These calculated values have been blurred a little, so none is exact

Calculations on the Li interstitial with one Lu atom in place of a host Hf atom as its nearest neighbour in monoclinic HfO2 with approximate HSE06 (remark: some electrons of Lu_Hf–Li_i(-2) may be the host's own; some electrons of Li_i(-1) may be the host's own) yield a charge-conserving binding energy for Lu_Hf(-1) + Li_i(-1) → Lu_Hf–Li_i(-2) of -0.15 eV.